# Estimates from a network trained on simulations for known or invented materials

crystal	space group	case	method	remark	result
Hf₃GeC₂	#194	neutral Ge monovacancy (V_Ge), Ge-rich regime	ML-r2SCAN meta-GGA	-	ΔEf 2.1 eV
Cs₂KScCl₆	#225	-	ML-HSE06 hybrid DFT	-	predicted energy band gap 5.8 eV
Im-3m W(100) on Pm-3m KZnF3(100)	-	-	ML-r2SCAN+rVV10 with HSE06 band edges	this method failed a lab check	φBn 1.8 eV
TaFeIr2	P4/mmm	(102) surface	ML-r2SCAN meta-GGA	-	E_surf 2.7 J m⁻²
CsTaO3	Pm-3m	(211) surface	ML-r2SCAN meta-GGA	-	E_vac − E_VBM 5.5 eV
Zr₃Sc₈Ge₃O₂₄	#14	-	ML-r2SCAN meta-GGA	-	heat of formation -3.3 eV per atom
ScGaO3	Pm-3m	-	ML-r2SCAN meta-GGA	-	high-frequency dielectric constant ε∞ (r2SCAN) 5.0
Hf4GePSe2	P2/m	-	ML-r2SCAN meta-GGA	-	unscreened plasma frequency 4.3 eV
KPd2S3	R-3m	at 300 K	ML-r2SCAN meta-GGA	-	κL (isotopically pure) 2.9 W/mK
monoclinic strontium germanate (10-1)/tetragonal barium triselenide (100) heterointerface	-	-	ML-r2SCAN+rVV10 with HSE06 band edges	-	VBM of the film relative to the substrate -2.7 eV
Mg₂OsO₄	#61	(001)-oriented surface, from the bulk band edges	ML-r2SCAN meta-GGA	-	E_vac − E_VBM 3.9 eV
BaSr₉Mg₂Ga₁₃Pd₁₃	#164	neutral Sr monovacancy (V_Sr), Sr-rich regime	ML-r2SCAN meta-GGA	-	ΔEf 2.2 eV